Neural-network predictions for materials that may not exist (not first-principles results):

| Crystal | Space group | Case | Method | Remark | Result |
|---|---|---|---|---|---|
| Hf₇MgH₄O₁₃ | P4/nmm, #129 | temp. 300 K | ML-r²SCAN | - | frequency below which heat is carried (90%) 176 cm-1 |
| half-Heusler DyNiSb(110) with an orthorhombic InBr(010) overlayer | - | - | ML-r²SCAN+rVV10 with HSE06 band edges | 4f levels left out | conduction offset (film less substrate) 0.1 eV |